Surrogate-model predictions

| Compound | Functional | Work of separation [J/m²] |
|---|---|---|
| P63/mmc Ti(10-10) on I4/mcm Ta5Si3(211) | estimated r2SCAN+rVV10 | 4.51 |
| P42/mnm MgSb2O6(001) on P21/m ZrS3(001) | estimated r2SCAN+rVV10 | 0.3 |